{"compound": "BaAg₂SnSe₃S", "space_group": "P1, triclinic", "method": "ML-r2SCAN and r2SCAN+rVV10", "maximum polar LO phonon wavenumber [1/cm]": 351}
{"compound": "SbP₃Se₆", "space_group": "Pbca, orthorhombic", "method": "ML-r2SCAN and r2SCAN+rVV10", "maximum polar LO phonon wavenumber [1/cm]": 462}
{"compound": "ordered Mg₀.₅Zn₀.₅S", "space_group": "P3m1, trigonal", "method": "ML-r²SCAN", "maximum polar LO phonon wavenumber [1/cm]": 414}
{"compound": "SrMg2As2", "space_group": "P-3m1", "method": "ML-r2SCAN+rVV10 and r2SCAN", "maximum polar LO phonon wavenumber [1/cm]": 307}
{"compound": "BaGaAsS₄", "space_group": "Pnma, orthorhombic", "method": "ML-r2SCAN and r2SCAN+rVV10", "maximum polar LO phonon wavenumber [1/cm]": 423}
{"compound": "SrYScTe₄", "space_group": "P2/m, monoclinic", "method": "ML-r2SCAN+rVV10 and r2SCAN", "maximum polar LO phonon wavenumber [1/cm]": 240}
{"compound": "AgAlHfO₄", "space_group": "P3̄1m, trigonal", "method": "ML-r2SCAN and r2SCAN+rVV10", "maximum polar LO phonon wavenumber [1/cm]": 804}
{"compound": "WSbOBr9", "space_group": "P21/c", "method": "ML-r2SCAN and r2SCAN+rVV10", "maximum polar LO phonon wavenumber [1/cm]": 756}
{"compound": "As₄V₂O₁₁", "space_group": "P1̄, triclinic", "method": "ML-r²SCAN", "maximum polar LO phonon wavenumber [1/cm]": 972}
{"compound": "ZnSnSbP", "space_group": "Cc", "method": "ML-r2SCAN+rVV10 and r2SCAN", "maximum polar LO phonon wavenumber [1/cm]": 345}
{"compound": "Cu2CdSiTe2O2", "space_group": "C2", "method": "ML-r²SCAN", "maximum polar LO phonon wavenumber [1/cm]": 853}
{"compound": "Rb2Cu2O5", "space_group": "P42/mmc", "method": "ML-r2SCAN+U and HSE06", "maximum polar LO phonon wavenumber [1/cm]": 889}